interface between amorphous VO1.52N0.65 and Si by ML-r2SCAN with hybrid band edges (remark: a learned potential made the glass; this method failed a lab check) → conduction-band edge of V1O1.52N0.65 above that of Si -0.1 eV
amorphous Hf0.6Ti0.4O2 on monolayer MoSe2 by ML-r2SCAN with hybrid band edges (remark: a learned potential made the glass; this method failed a lab check) → conduction-band edge of Hf0.6Ti0.4O2 above that of MoSe2 0.9 eV